amorphous 93GeO₂–7MgO (mol%) / ML-r²SCAN+rVV10 (remark: a learned potential made the glass) / density 3.7 g/cm³
amorphous 60.4TiO₂–18.3Sc₂O₃–21.3SiO₂ (mol%) / ML-r²SCAN+rVV10 (remark: a learned potential made the glass) / density 3.6 g/cm³
amorphous Co₄₆Ga₃₉Ni₉P₆ / ML-DFT-r2SCAN (remark: a learned potential made the glass) / density 8.3 g/cm³
amorphous Fe₈₃Zr₁₂Ni₅ / ML-DFT-r2SCAN (remark: a learned potential made the glass) / density 7.6 g/cm³